Estimated by a model fitted to DFT

Crystal & Space group & System & Theory & Result \\
\hline
SiGe, ordered as zinc blende (the real alloy is random) & - & V_Ge-Cu_i pair & ML-predicted HSE06 & binding energy in the neutral charge state 2.27 eV \\
fluorite CeO2 & - & substitutional Zr on the Ce sublattice next to a Zr_Ce substitution & ML-predicted HSE06 & stabilization energy of the pair in Zr_Ce(0) + Zr_Ce(+1) → Zr_Ce–Zr_Ce(+1) 0.32 eV \\
monoclinic HfO2 & - & yttrium substituting for hafnium paired with a Co_i interstitial & estimated HSE06 & pair binding energy (Y_Hf(-1) + Co_i(0) → Y_Hf–Co_i(-1)) 0.22 eV \\
C & Fd-3m & As on C's site next to interstitial Ni & ML-predicted HSE06 & association energy for As_C(+1) + Ni_i(+1) → As_C–Ni_i(+2) -1.26 eV \\
α-Al2O3 & - & silver at an aluminum site paired with interstitial copper & estimated HSE06 & complex binding energy for total charge -3 0.12 eV \\
β-Ga2O3 & C2/m & Zn_Ga-Cr_i pair & estimated HSE06 & complex binding energy with E_F at the host's own trapped hole's level 0.61 eV \\
β-Si3N4 & P63/m & hafnium substituting for silicon next to a vacant silicon site & ML-predicted HSE06 & energy gain upon Hf_Si(0) + v_Si(-4) → Hf_Si–v_Si(-4) 1.41 eV \\
bixbyite In2O3 & Ia-3 & one Fe atom in an interstitial position directly beside substitutional Te on the O site & ML-HSE06 & binding energy associated with Te_O(0) + Fe_i(+1) → Te_O–Fe_i(+1) 0.24 eV \\
wurtzite BeO & - & complex of In in place of one Be atom and substitutional Si on the Be sublattice & surrogate HSE06 & complex binding energy, In_Be(+1) + Si_Be(+2) → In_Be–Si_Be(+3) -1.54 eV \\
zinc-blende GaAs & - & Y_Ga-Li_i complex & ML-HSE06 & Fermi-level-dependent binding energy at the conduction band's bottom 0.1 eV \\
molybdenite (MoS2) & P63/mmc & Na at an interstitial site in the first coordination shell of the Se-on-S substitution & ML-HSE06 & binding energy of the +1 complex -0.06 eV \\
diamond-cubic Ge & Fd-3m & substitutional Sb on the Ge site as a nearest neighbour of the O-on-Ge substitution & ML-estimated HSE06 & binding energy (positive if they attract) (O_Ge(-2) + Sb_Ge(+1) → O_Ge–Sb_Ge(-1)) 1.35 eV \\
HfZrO4 & Pc & Cd on Hf's site next to interstitial Cr, an ordered alloy & ML-estimated HSE06 & association energy for Cd_Hf(0) + Cr_i(+4) → Cd_Hf–Cr_i(+4) 2.14 eV \\
zircon-type HfSiO4 & - & Br_O-Sn_Si complex & ML-predicted HSE06 & binding energy with pair and constituents neutral 1 eV \\
bixbyite Y2O3 & - & Zr_Y-Fe_i pair & ML-HSE06 & complex binding energy with E_F at mid-gap -0.14 eV \\
cubic Sc2O3 & Ia-3 & Zn_Sc substitutional defect and a vacant O site on neighbouring sites & ML-estimated HSE06 & binding energy of the complex formed via Zn_Sc(-1) + v_O(-1) + e⁻ → Zn_Sc–v_O(-3) 0.99 eV \\
wurtzite GaN & - & In on the Ga site next to a missing Ga atom & ML-predicted HSE06 & binding energy (positive if they attract) (Fermi level at mid-gap) 0.14 eV \\
rutile TiO2 & - & Ni interstitial with Na at an interstitial site as its nearest neighbour & ML-predicted HSE06 & binding energy (positive if they attract) (Na_i(+1) + Ni_i(+1) → Na_i–Ni_i(+2)) -0.02 eV \\
bulk 2H-WSe2 & - & P in place of one Se atom paired with Si at a W site & ML-predicted HSE06 & pair binding energy at total charge -3 -1.02 eV \\
tetragonal SrTiO3 & - & Ge-on-Sr substitution and interstitial Fe on neighbouring sites & ML-estimated HSE06 & stabilization energy of the pair in Ge_Sr(-1) + Fe_i(0) → Ge_Sr–Fe_i(-1) 1.03 eV \\
zinc-blende InP & - & nearest-neighbor pair of a Ga_P substitution and arsenic on the indium site & ML-estimated HSE06 & binding energy (positive if they attract) (Fermi level at the conduction band's bottom) 1.09 eV \\
silicon & - & nearest-neighbor pair of a H atom at an interstitial site and Be in place of one Si atom & ML-predicted HSE06 & binding energy in the neutral charge state 2.54 eV \\
4H-SiC & - & interstitial Cl atom in the first coordination shell of substitutional Si on the C site & ML-HSE06 & defect-pair binding energy for Si_C(0) + Cl_i(-1) → Si_C–Cl_i(-1) 0.22 eV \\
rutile SnO2 & P42/mnm & complex of a single C interstitial and S on the O sublattice at nearest-neighbour separation & surrogate HSE06 & complex binding energy, S_O(0) + C_i(+4) → S_O–C_i(+4) 0.49 eV \\
wurtzite ZnO & P63mc & H interstitial directly beside an extra N atom between lattice sites & ML-predicted HSE06 & binding energy when E_F lies at the valence band's top -0.46 eV \\
Cu2O & Pn-3m & substitutional Sr on the Cu site paired with the Ca-on-Cu substitution at nearest-neighbour distance & ML-HSE06 & energy gain upon Ca_Cu(+1) + Sr_Cu(+1) → Ca_Cu–Sr_Cu(+2) -0.15 eV \\
low quartz (SiO2) & - & nearest-neighbour configuration of Se occupying one O site and a vacancy on the O sublattice & estimated HSE06 & neutral binding energy 0.64 eV \\
h-BN & - & Si substituting for B next to the C_N substitutional defect & ML-predicted HSE06 & binding energy (positive if they attract) (C_N(-1) + Si_B(0) → C_N–Si_B(-1)) 0.46 eV \\
hexagonal La2O3 & P-3m1 & Mo occupying one La site as a nearest neighbour of Hf occupying one La site & ML-predicted HSE06 & energy released by the reaction Hf_La(+1) + Mo_La(-2) → Hf_La–Mo_La(-1) 0.56 eV \\
rhombohedral LaAlO3 & - & As_O-F_O complex & ML-estimated HSE06 & binding energy of the pair in charge state +2 0.18 eV \\
In0.5Ga0.5As, with In and Ga in alternate (001) planes (the real alloy is mostly random) & - & B-on-In substitution directly beside Na at an interstitial site & surrogate HSE06 & energy lowering upon pairing, B_In(0) + Na_i(+1) → B_In–Na_i(+1) -0.08 eV \\
zinc-blende GaP & F-43m & complex of substitutional Cu on the Ga site and Li at a site normally held by Ga at nearest-neighbour separation & surrogate HSE06 & binding energy (positive if they attract) (Cu_Ga(0) + Li_Ga(-1) → Cu_Ga–Li_Ga(-1)) 0.48 eV \\